Estimated by a model fitted to DFT

I4/mcm Mo5Si3(100) on Pm-3m LaSn3(100) by ML-r²SCAN+rVV10 -> work of separation per unit area 3.02 J/m^2
V$_{5}$Si$_{3}$(100) on top of LaS(100) by ML-r²SCAN+rVV10 -> work of separation per unit area 2.17 J/m^2